Output of a DFT surrogate for real and hypothetical materials (not simulated directly):

Crystal	Symmetry	Functional	Static permittivity
manganese tin oxide (Mn₃SnO₈)	Pm	ML-r2SCAN+U, with HSE06's ε∞	13.8
LuSe2	Pnma	ML-r2SCAN	21.2
Ba3Sn2O7	I4/mmm	ML-r2SCAN	17.4
samarium cobalt oxide (Sm₂CoO₄)	Cmce	ML-r2SCAN+U and HSE06	27.2
sodium carbodiimide (Na₂CN₂)	C2/m	ML-r2SCAN	6.06
Ag₂HgGeSeS₃	Cm	ML-r2SCANh	13.3
Mg2BeIn6Ge2P12	Cc	ML-r2SCAN	12.8
LiNbTe2	P63/mmc	ML-r2SCANh	18.6
sodium aluminum hafnium oxide (NaAlHfO₄)	P6₃	ML-r2SCAN	8.0
Ag₂CdSiTe₃S	Cm	ML-r2SCAN and r2SCAN+rVV10	11.2
BaCaCo2Fe2O7	P1	ML-r2SCAN+U and HSE06	15.3
NdBeFe₃Re₂O₁₄	C2/m	ML-r2SCAN	20.7
aluminum niobium oxide (AlNbO₃)	P321	ML-r2SCAN	13.2
Li4TiSnO6	Cmce	ML-r2SCAN	23.1
La₂In₂As₂O₉	P4/mmm	ML-r2SCAN	12.9
silver magnesium aluminum sulfide (AgMg₂AlS₄)	I-42m	ML-r2SCAN	6.9